Neural-network predictions for real and hypothetical materials (not first-principles results).

[ML-r²SCAN+rVV10] Au₂BaGeS₄ [I222, orthorhombic], T = 300 K: coherence contribution to lattice thermal conductivity in percent = 5.9
[ML-r²SCAN+rVV10] AsBaCa₂P [P4mm, tetragonal], T = 300 K: coherence contribution to lattice thermal conductivity in percent = 2.9
[ML-r²SCAN] O₆P₂Sr [P3̄1m, trigonal], T = 300 K: coherence contribution to lattice thermal conductivity in percent = 2.3
[ML-r²SCAN] N₂S₂SeY₄ [C2/m, monoclinic], T = 300 K: coherence contribution to lattice thermal conductivity in percent = 1.9
[ML-r²SCAN] Cu₃Dy₃Sb₄ [I4̄3d, cubic], T = 300 K: coherence contribution to lattice thermal conductivity in percent = 9.4
[ML-r²SCAN+U] AgGe₂O₆Sr [C2/m, monoclinic], T = 300 K: coherence contribution to lattice thermal conductivity in percent = 7.9
[ML-r²SCAN+U] FeO₄Ru [I4₁md, tetragonal], T = 300 K: coherence contribution to lattice thermal conductivity in percent = 2.8
[ML-r²SCAN+rVV10] CrP₂Te₇ [C2, monoclinic], T = 300 K: coherence contribution to lattice thermal conductivity in percent = 11.8